Neural-network predictions for real and hypothetical materials (not simulated directly).

Crystal	Functional	Remark	Static relative permittivity
amorphous Si65Nb35 oxynitride with 59% N	ML-DFT-r2SCAN	a learned potential made the glass	12.8
a-(Si₀.₄₃Hf₀.₃₆Sn₀.₂₁)O₂	ML-DFT-r2SCAN	a learned potential made the glass	9.7
a-Hf₂₃.₅Al₁₆.₃O₃₇.₃N₂₂.₉	ML-DFT-r2SCAN	a learned potential made the glass	17.8
a-Nb₁₈.₅Ba₁₄.₉La₂.₁O₆₄.₄	ML-DFT-r2SCAN	a learned potential made the glass	15.7
a-B₁₈.₇Si₁₂.₈Zn₇.₄O₆₁.₁	ML-DFT-r2SCAN	a learned potential made the glass	4.89
a-Ge₁₈.₆B₁₅.₁Si₂.₂O₆₄.₂	ML-DFT-r2SCAN	a learned potential made the glass	4.66
amorphous B83Pb17 oxide	ML-DFT-r2SCAN	a learned potential made the glass	6.85
a-Ta₁₄.₆Al₉.₄Si₈.₄O₆₇.₅	ML-DFT-r2SCAN	a learned potential made the glass	9.4
a-Y₂₈.₅Sr₆.₆La₆.₂O₅₈.₇	ML-DFT-r2SCAN	a learned potential made the glass	18.3
a-Al₂₇.₉P₄.₈Si₄.₅O₆₂.₈	ML-DFT-r2SCAN	a learned potential made the glass	6.90
amorphous Sn68Si19Ge13 oxide	ML-DFT-r2SCAN	a learned potential made the glass	11.6
amorphous Bi61Nb25Ge8Al6 oxide	ML-DFT-r2SCAN	a learned potential made the glass	25.6
a-In₂₅.₁Zn₆.₂Sn₄.₆W₂.₇O₆₁.₃	ML-DFT-r2SCAN	a learned potential made the glass	16.6
melt-quenched amorphous Si-Al-P-O (cation ratio Si:Al:P = 91:4:5)	ML-DFT-r2SCAN	a learned potential made the glass	3.87
a-Si₁₂.₇P₁₂.₄B₄.₂Al₃.₃O₆₇.₅	ML-DFT-r2SCAN	a learned potential made the glass	4.18
a-Sr₂₃.₈Ti₁₆.₃Ba₁.₇O₅₈.₂	ML-DFT-r2SCAN	a learned potential made the glass	14.6
amorphous In61W21Zn18 oxide	ML-DFT-r2SCAN	a learned potential made the glass	16.6
amorphous Si64B13Sn13Ni10 oxide	ML-DFT-r2SCAN	a learned potential made the glass	5.04
amorphous Zn36Sn34In26Bi4 oxide	ML-DFT-r2SCAN	a learned potential made the glass	15.7
a-Si₂₄B₈.₇Hf₂.₁O₆₅.₂	ML-DFT-r2SCAN	a learned potential made the glass	4.12
a-Y₃₁.₂Si₁₃.₄O₁₉.₄N₃₆.₁	ML-DFT-r2SCAN	a learned potential made the glass	18.6
amorphous Ge26Si12Te38Se24	ML-DFT-r2SCAN	a learned potential made the glass	14.8
a-Al₁₇.₂Hf₁₃.₁Y₇.₁O₆₂.₆	ML-DFT-r2SCAN	a learned potential made the glass	14.4
a-TiSe₄	ML-DFT-r2SCAN	a learned potential made the glass	13.6
amorphous Ge21Sn9Te34Se36	ML-DFT-r2SCAN	a learned potential made the glass	19.6
a-Hf₃₀.₄La₉.₆O₃₀N₃₀	ML-DFT-r2SCAN	a learned potential made the glass	25.0
a-Pb₂₉.₄Bi₁₆.₅O₅₄.₁	ML-DFT-r2SCAN	a learned potential made the glass	20.3
amorphous Mo49Si26Al25 oxide	ML-DFT-r2SCAN	a learned potential made the glass	7.29
a-Si₃₀.₆P₆.₃O₃₆N₂₇.₂	ML-DFT-r2SCAN	a learned potential made the glass	5.79
amorphous Si41Zr37Ni22 oxide	ML-DFT-r2SCAN	a learned potential made the glass	10.8
a-Al₁₈.₆Zr₁₃.₂Sr₉.₅O₄₈.₈N₁₀	ML-DFT-r2SCAN	a learned potential made the glass	14.0
amorphous Ga10As4Te86	ML-DFT-r2SCAN	a learned potential made the glass	33.0